Surrogate-model predictions for possibly hypothetical materials (not simulated directly):

AgDySSi2 (No. 205), vacancy-mediated Ag self-diffusion, path: the easiest
functional: ML-r²SCAN on a learned potential's paths
migration barrier: 0.66 eV

V2CoGe (Imm2), V migration by the vacancy mechanism, path: the easiest
functional: ML-r²SCAN on a learned potential's paths
migration barrier: 1.00 eV